Estimated by a model fitted to DFT

| formula | theory | remark | work of separation [J/m²] |
|---|---|---|---|
| Ir₃Si₄ (100) (Pnma)/TaMoN (001) (P4/nmm) | ML-r2SCAN+rVV10 | - | 2.03 |
| R32 Ni3S2(10-11) on P-3m1 PdTe2(0001) | ML-r2SCAN+rVV10 | - | 0.91 |
| ThGe (100) (Fm3̄m)/BaZrN₂ (001) (P4/nmm) | ML-r2SCAN+rVV10 | this method failed a lab check: work of separation | 1.52 |
| Im-3m Li(110) on Fm-3m YP(100) | ML-r2SCAN+rVV10 | - | 1.08 |
| HgI₂ (001) (P4₂/nmc)/PtS₂ (0001) (P3̄m1) | ML-r2SCAN+rVV10 | - | 0.24 |
| Ce (001) on a TiO₂ (100) (rutile type) substrate | ML-r2SCAN+rVV10 | this method failed a lab check: a work of adhesion's change between two substrates | 2.08 |
| Zr (0001) on a MnP-type NiSi (011) substrate | ML-r2SCAN+rVV10 | this method has passed no lab check, and failed one on pairs that react | 4.19 |
| LaZn (110) (Pm3̄m)/Cs₂HgO₂ (001) (I4/mmm) | ML-r2SCAN+rVV10 | this method failed a lab check: work of separation | 1.23 |
| Fm-3m VH2(111) on Cmcm InVO4(011) | ML-r2SCAN+rVV10 | this method failed a lab check: work of separation | 1.54 |
| P63/mmc Ti2AlC(0001) on Fm-3m Yb(100) | ML-r2SCAN+rVV10 | - | 2.31 |
| Ir (110) (Fm3̄m)/YP (100) (Fm3̄m) | ML-r2SCAN+rVV10 | - | 3.78 |
| RbAu (110) (Pm3̄m)/WSe₂ (0001) (P6₃/mmc) | ML-r2SCAN+rVV10 | - | 0.37 |
| VN (100) (Fm3̄m)/Ta₂C (011̄1) (P3̄m1) | ML-r2SCAN+rVV10 | - | 3.47 |
| Ba₃SnO (100) (Pm3̄m)/Al (111) (Fm3̄m) | ML-r2SCAN+rVV10 | - | 1.35 |
| SrZrO₃ (100) (Pm3̄m)/Ba₂BiSbO₆ (011̄2) (R3̄) | ML-r2SCAN+rVV10 | - | 1.54 |
| CuAu (101) on a TiO2-terminated cubic perovskite-type SrTiO₃ (001) substrate | ML-r2SCAN+rVV10 | this method failed a lab check: a work of adhesion's change between two substrates | 1.09 |